Estimates from a network trained on simulations for real and hypothetical materials (not calculations).

With ML-r²SCAN+rVV10, we obtain for Rb4HBr2Cl in P-1 (remark: without LO-TO splitting) a highest optical phonon frequency at Γ of 618 1/cm.

With ML-GGA-PBEsol, we obtain for Cr2Al3 in P4_132, No. 213 a predicted band gap E_g of 0.00 eV.